Neural-network predictions for real and hypothetical materials (not simulated directly)

With ML-HSE, we obtain for Pr3AlO6(010) [Cmc21] (from the bulk band edges) (remark: 4f levels left out) an ionization energy of 6.87 eV.
With ML-r²SCAN, we obtain for RuIn2(101) [P4/mmm] a work function of 4.28 eV.
Calculations on Ba2AlS4(001) [P-1] (from the bulk band edges) with ML-HSE yield an ionization energy of 4.39 eV.
Calculations on Si(110) contacted by IrGa with ML-r2SCAN with HSE06 band edges (remark: this method failed a lab check) yield an electron barrier of 0.64 eV.
With ML-r²SCAN, we obtain for CaB2C4 [Amm2] a static dielectric constant of 13.6.
Calculations on In0.3125Ga0.6875As0.25P0.75/Al0.25Ga0.75As0.8125Sb0.1875 on In0.25Al0.75P(001) with ML-HSE06 + spin-orbit coupling (remark: this method failed a lab check) yield an electron barrier from the first layer into the second of 0.05 eV.
With ML-r2SCAN+rVV10 with HSE06 band edges, we obtain for Pbcn AlTaO4(010) on I-42d CaGeN2(110) a valence offset (film less substrate) of -1.89 eV.
With ML-r²SCAN, we obtain for largely disordered CdTi on amorphous HfO2 with 2 O/nm² between them (remark: a learned potential made the glass; this method failed a lab check) an effective work function of 3.69 eV.
Calculations on Ga3Al [Imm2] with ML-r²SCAN yield a bulk modulus of 65 GPa.
Calculations on LiAl4 [Cmmm] with ML-r²SCAN yield a formation energy of -0.04 eV per atom.
With ML-r2SCAN and r2SCAN+rVV10, we obtain for AgAlGeS4 [I-4] an electronic permittivity of 5.40.
With ML-r2SCAN+rVV10, we obtain for Cu2HgSn2O4 [Pmn21] a predicted band gap of 0.00 eV.
Calculations on amorphous Ta39Hf38Ge23 oxide with ML-r2SCAN+rVV10 (remark: a learned potential made the glass) yield a density of 7.37 g/cm³.
Calculations on Cs5Ga2RhCl2F13 [P63/mmc] with ML-r²SCAN yield a hole mass of 22.1 m_e.
Calculations on TaPt12Zn3 [P4/mmm] with ML-r²SCAN yield a formation energy of -0.51 eV per atom.
With ML-r²SCAN, we obtain for Mg2Pd8Te(015) [Immm] a work function of 4.54 eV.